Calculated results with some random noise added

| Crystal | System | Theory | Remark | Reaction energy gain for Sn_Hf(0) + F_i(+1) → Sn_Hf–F_i(+1) [eV] |
|---|---|---|---|---|
| baddeleyite-type HfO2 | Sn_Hf-F_i complex | approximate HSE06 | Sn_Hf–F_i(+1) can rearrange into a lower defect; Sn_Hf–F_i(+1) is lower with its parts further apart; Sn_Hf–F_i can rearrange into a lower defect; F_i(+1) can rearrange into a lower defect; F_i can rearrange into a lower defect | -0.11 |